Machine-learning estimates, not calculations

Task: estimate the ML-predicted r2SCAN+rVV10 result for a film of Ce(111) on NaTaO3(010) (orthorhombic perovskite type) (remark: this method failed a lab check: a work of adhesion's change between two substrates).
Answer: separation work 1.15 J/m2

Q: What does ML-predicted r2SCAN+rVV10 give for triclinic In4Sn3O12(001) on an orthorhombic Sc2S3(001) substrate?
A: The ideal work of separation (W_sep) is 1.44 J/m2.

Task: estimate the ML-predicted r2SCAN+rVV10 result for tetragonal PbTiO3(100) on an antifluorite Na2O(110) substrate.
Answer: ideal work of separation (W_sep) 2.25 J/m2

Task: estimate the ML-predicted r2SCAN+rVV10 result for hexagonal Pm(0001) on a hcp Er(0001) substrate.
Answer: ideal work of separation (W_sep) 2.25 J/m2

Q: What does ML-predicted r2SCAN+rVV10 give for cubic Mo3Si(110) on an orthorhombic BaZnF4(010) substrate (remark: this method failed a lab check: work of separation)?
A: The ideal work of separation (W_sep) is 0.79 J/m2.

Q: What does ML-predicted r2SCAN+rVV10 give for bcc W(100) on a Td-WTe2(001) substrate?
A: The ideal work of separation (W_sep) is 1.92 J/m2.

Q: What does ML-predicted r2SCAN+rVV10 give for L12 HfIr3(110) on a fcc Au(100) substrate?
A: The ideal work of separation (W_sep) is 3.73 J/m2.

Q: What does ML-predicted r2SCAN+rVV10 give for hexagonal Ta2GaC(0001) on a cubic YH2(110) substrate?
A: The ideal work of separation (W_sep) is 2.07 J/m2.

Task: estimate the ML-predicted r2SCAN+rVV10 result for cubic YPd3(111) on a cubic Rb2PtCl6(100) substrate (remark: this method failed a lab check: work of separation).
Answer: ideal work of separation (W_sep) 0.53 J/m2

Task: estimate the ML-predicted r2SCAN+rVV10 result for orthorhombic SrBi2Ta2O9(100) on a rhombohedral RbLaO2(10-14) substrate.
Answer: ideal work of separation (W_sep) 1.24 J/m2

Q: What does ML-predicted r2SCAN+rVV10 give for C15 MgCu2(100) on an orthorhombic Ti3B4(001) substrate?
A: The ideal work of separation (W_sep) is 3.14 J/m2.

Q: What does ML-predicted r2SCAN+rVV10 give for Fm-3m Au(100) on Pm-3m TmAu(100)?
A: The ideal work of separation (W_sep) is 3.41 J/m2.

Task: estimate the ML-predicted r2SCAN+rVV10 result for rhombohedral Ni3C(01-12) on a tetragonal PdHg(101) substrate.
Answer: ideal work of separation (W_sep) 3.01 J/m2

Q: What does ML-predicted r2SCAN+rVV10 give for cubic ScF3(110) on a half-Heusler ThNiSn(110) substrate?
A: The ideal work of separation (W_sep) is 1.05 J/m2.

Q: What does ML-predicted r2SCAN+rVV10 give for fcc Pd(110) on a L12 CuAu3(111) substrate?
A: The ideal work of separation (W_sep) is 2.95 J/m2.

Task: estimate the ML-predicted r2SCAN+rVV10 result for cubic Nb3Pt(111) on a hexagonal NbSe2(0001) substrate.
Answer: ideal work of separation (W_sep) 2.53 J/m2

Q: What does ML-predicted r2SCAN+rVV10 give for orthorhombic FeAl3Si2(001) on a rock-salt KF(100) substrate (remark: this method failed a lab check: work of separation)?
A: The ideal work of separation (W_sep) is 0.62 J/m2.

Q: What does ML-predicted r2SCAN+rVV10 give for cubic Y2Ti2O7(100) on a spinel ZnAl2S4(100) substrate?
A: The ideal work of separation (W_sep) is 1.49 J/m2.

Q: What does ML-predicted r2SCAN+rVV10 give for a film of NiAl(110) on CeO2(110) (fluorite type) (remark: this method failed a lab check: a work of adhesion's change between two substrates)?
A: The separation work is 1.54 J/m2.

Q: What does ML-predicted r2SCAN+rVV10 give for tetragonal BaMoO4(101) on a ferroelectric orthorhombic HfO2(110) substrate?
A: The ideal work of separation (W_sep) is 1.32 J/m2.

Q: What does ML-predicted r2SCAN+rVV10 give for cubic ZnSe(111)A on a rhombohedral KTbS2(0001) substrate?
A: The ideal work of separation (W_sep) is 0.33 J/m2.

Q: What does ML-predicted r2SCAN+rVV10 give for P6222 NbSi2(10-10) on P-3m1 Ti2O(10-10)?
A: The ideal work of separation (W_sep) is 5.1 J/m2.

Q: What does ML-predicted r2SCAN+rVV10 give for tetragonal Hf2Ge(112) on a trigonal La2O2S(0001) substrate (remark: this method failed a lab check: work of separation)?
A: The ideal work of separation (W_sep) is 1.63 J/m2.

Task: estimate the ML-predicted r2SCAN+rVV10 result for R-3m Y2C(10-14) on P3221 SiO2(10-10) (remark: this method failed a lab check: work of separation).
Answer: ideal work of separation (W_sep) 2.99 J/m2